crystal & space group & functional & result \\
\hline
Cs$_{2}$F$_{6}$RbRu & Fm$\bar{3}$m & ML-DFT-HSE06 & refractive index 1.521 \\
Rb3Re2F9 & P63/mmc & ML-r2SCAN+U+rVV10 shifted to the HSE06 gap & birefringence at long wavelengths 0.050 \\